Estimated by a model fitted to DFT

Compound & Case & Functional & Result \\
\hline
4H-SiC & Al-on-C substitution and one Li atom in an interstitial position on neighbouring sites & ML-estimated HSE06 & binding energy of the 0 complex 1.05 eV \\
polar orthorhombic HfO2 & interstitial H as a nearest neighbour of the W_Hf substitutional defect & estimated HSE06 & binding energy associated with W_Hf(-2) + H_i(-1) → W_Hf–H_i(-3) 0.3 eV \\